Calculated results with some random noise added

Calculations on the C_S substitutional defect and Cl substituting for S on neighbouring sites in 2H-MoS2 with approximate HSE06 yield a +1/0 charge-state transition energy above the VBM of 0.02 eV.
Calculations on aluminum substituting for hafnium next to a titanium atom occupying a hafnium site in polar orthorhombic HfO2 (Pca21) with approximate HSE06 yield a (-1/-2) level measured from the valence band maximum of 4.56 eV.
Calculations on a nearest-neighbor pair of a vacancy on the aluminum site and a lanthanum atom occupying an aluminum site in α-Al2O3 with approximate HSE06 (remark: La_Al–v_Al(0) can rearrange into a lower defect; the host may rearrange around La_Al–v_Al(0); La_Al–v_Al can rearrange into a lower defect) yield a thermodynamic charge transition level (0/-1) from the valence band of 2.32 eV.
Calculations on Cd in place of one Ga atom paired with Mg in place of one Ga atom in zinc-blende GaP with approximate HSE06 yield a -1/-2 charge-state transition energy above the VBM of 0.68 eV.
Calculations on the In_Si-Cu_i pair in diamond cubic Si (Fd-3m) with approximate HSE06 (remark: at or just beyond a band edge in HSE06) yield a +1/0 thermodynamic level (from VBM) of -0.39 eV.
With approximate HSE06, we obtain for C on N's site next to C on N's site in orthorhombic Si2N2O a 0/-1 thermodynamic level (from VBM) of 2.81 eV.
With approximate HSE06, we obtain for one C atom in place of a host O atom in the first coordination shell of a vacant O site in β-Ga2O3 (remark: C_O–v_O(+6) may not be converged; the host may rearrange around C_O–v_O(+4); the host may rearrange around C_O–v_O(+6)) a transition level above valence band (+6/+4) of 2.51 eV.
Calculations on substitutional Hf on the Si sublattice paired with substitutional N on the O sublattice in low quartz (SiO2) with approximate HSE06 yield a transition level above valence band (0/-1) of 3.94 eV.
With approximate HSE06, we obtain for the Mo_W-N_S complex in 2H-WS2 (P63/mmc) a position of the 0/-1 level above the VBM of 0.03 eV.
With approximate HSE06, we obtain for a complex of S in place of one C atom and Ti at a Si site in 4H-SiC a transition level above valence band (+2/+1) of 1.59 eV.
Calculations on one Ca atom in place of a host Zr atom in the first coordination shell of substitutional Sc on the Zr site in monoclinic ZrO2 with approximate HSE06 (remark: the host may rearrange around Ca_Zr–Sc_Zr(0); the host may rearrange around Ca_Zr–Sc_Zr(-1)) yield a E(0/-1) − E_VBM of 0.86 eV.
Calculations on the 1NN complex of Si at a site normally held by N with Hf occupying one Si site in β-Si3N4 with approximate HSE06 (remark: some electrons of Hf_Si–Si_N(-3) may be the host's own) yield a transition level above valence band (-2/-3) of 5.17 eV.